Estimates, from a fitted model

ML-estimated ionization energy [eV]
BaCSNCl0.85Br0.15: 6.9
dithallium triselenide: 5.0
Sn0.05Ti0.95O2: 8.1
Tl3Sb2Cl9: 6.7
Lu0.06La1.94O3: 4.8
Eu2S3: 5.0
CdP4SnSr2Zn: 4.3
InAs0.25P0.75: 5.7
AgBS2: 6.4